Estimates for ideal, clean interfaces

[surrogate r²SCAN+rVV10] Fm-3m NaF(100) on I4/mmm Cs2HgO2(001): ideal work of separation (W_sep) = 0.3 J/m^2
[surrogate r²SCAN+rVV10] Ir(111) on ScPO4(100) (zircon structure) (remark: this method failed a lab check: a work of adhesion's change between two substrates): separation work = 0.7 J/m^2
[surrogate r²SCAN+rVV10] R3̄c Al₂O₃(011̄2) deposited on Cmcm DyCl₃(010): ideal work of separation (W_sep) = 0.4 J/m^2
[surrogate r²SCAN+rVV10] K(110) on CaWO4(001) (scheelite structure) (remark: this method failed a lab check: a work of adhesion's change between two substrates): separation work = 0.6 J/m^2
[surrogate r²SCAN+rVV10] I4/m Ti₄O₅(101) deposited on R3̄m NaTmS₂(0001) (remark: this method failed a lab check: work of separation): ideal work of separation (W_sep) = 1.6 J/m^2
[surrogate r²SCAN+rVV10] Pm3̄m TiIr₃(100) deposited on I4₁/amd YSi₂(101): ideal work of separation (W_sep) = 5.1 J/m^2
[surrogate r²SCAN+rVV10] Pnma LaYO₃(110) deposited on P6₃/mmc K₃As(0001): ideal work of separation (W_sep) = 1.1 J/m^2
[surrogate r²SCAN+rVV10] Pmmn Cu₃Sn(001) deposited on P2₁2₁2 Pd₇Se₄(110): ideal work of separation (W_sep) = 2.1 J/m^2
[surrogate r²SCAN+rVV10] TaB(101)–Cr(110) interface (remark: this method has passed no lab check, and failed one on pairs that react): separation work = 3.9 J/m^2
[surrogate r²SCAN+rVV10] LaB₆(111)–Au(111) interface (remark: this method has passed no lab check, and failed one on pairs that react): separation work = 1.4 J/m^2
[surrogate r²SCAN+rVV10] Pm-3m HoTl(110) on Fdd2 Au2O3(010) (remark: this method failed a lab check: work of separation): ideal work of separation (W_sep) = 4.9 J/m^2
[surrogate r²SCAN+rVV10] Fm3̄m Co₂MnAl(111) deposited on P3̄m1 BaMg₂Sb₂(0001) (remark: this method failed a lab check: work of separation): ideal work of separation (W_sep) = 2.1 J/m^2
[surrogate r²SCAN+rVV10] Im3̄m W(110) deposited on Fm3̄m Xe(100) (remark: this method failed a lab check: work of separation): ideal work of separation (W_sep) = 0.2 J/m^2
[surrogate r²SCAN+rVV10] Fm3̄m VN(100) deposited on P4/mmm MnGa(001): ideal work of separation (W_sep) = 3 J/m^2
[surrogate r²SCAN+rVV10] Pm3̄m NbRh₃(100) deposited on P6/mmm ZrB₂(0001): ideal work of separation (W_sep) = 5.8 J/m^2
[surrogate r²SCAN+rVV10] R3̄ NiTiO₃(101̄1) deposited on Pca2₁ HfO₂(100): ideal work of separation (W_sep) = 1.7 J/m^2
[surrogate r²SCAN+rVV10] C2/m CuAl(101̄) deposited on Pmmn TaNi₃(001): ideal work of separation (W_sep) = 4.1 J/m^2
[surrogate r²SCAN+rVV10] Pt3Sn(111) on Mo-ended MoB2(0001) (rhombohedral MoB2 structure) (remark: this method has passed no lab check, and failed one on pairs that react): separation work = 4.2 J/m^2
[surrogate r²SCAN+rVV10] P2₁3 PtAl(100) deposited on Immm K₂PtS₂(001) (remark: this method failed a lab check: work of separation): ideal work of separation (W_sep) = 0.5 J/m^2
[surrogate r²SCAN+rVV10] Fm-3m Co(111) on I-42m Cu2ZnGeS4(110) (remark: this method failed a lab check: work of separation): ideal work of separation (W_sep) = 1.3 J/m^2
[surrogate r²SCAN+rVV10] Fd3̄m LaRh₂(111) deposited on Fm3̄m Co₂FeSi(100): ideal work of separation (W_sep) = 4 J/m^2
[surrogate r²SCAN+rVV10] Pnnm PtGe₂(110) deposited on Pnma NaMgF₃(010) (remark: this method failed a lab check: work of separation): ideal work of separation (W_sep) = 0.3 J/m^2
[surrogate r²SCAN+rVV10] P3̄m1 Ag₂F(101̄0) deposited on P4₂/mnm IrO₂(100): ideal work of separation (W_sep) = 1.3 J/m^2
[surrogate r²SCAN+rVV10] Pm-3m LaMg(100) on Fm-3m Ca(111): ideal work of separation (W_sep) = 1.1 J/m^2